Learned estimates of DFT results for known or invented materials (not first-principles results):

[ML-HSE06 + spin-orbit coupling] Ga₀.₆₂₅In₀.₃₇₅As/Ga₀.₈₇₅Al₀.₁₂₅As heterojunction (substrate: AlAs₀.₇₅P₀.₂₅(001)): estimated band gap of In₀.₃₇₅Ga₀.₆₂₅As = 0.83 eV
[ML-HSE06 + spin-orbit coupling] Ge₀.₂₅Si₀.₇₅/GaAs heterojunction (substrate: GaAs(001)): estimated band gap of Si₀.₇₅Ge₀.₂₅ = 0.78 eV
[ML-HSE06 + spin-orbit coupling] Ga₀.₆₈₇₅Al₀.₃₁₂₅As/AlAs heterojunction (substrate: Al₀.₅₆₂₅Ga₀.₄₃₇₅As(001)): estimated band gap of Al₀.₃₁₂₅Ga₀.₆₈₇₅As = 1.71 eV
[ML-HSE06 + spin-orbit coupling] GaAs/Ga₀.₄₃₇₅Al₀.₅₆₂₅As heterojunction (substrate: AlAs₀.₉₃₇₅P₀.₀₆₂₅(001)): estimated band gap of GaAs = 1.29 eV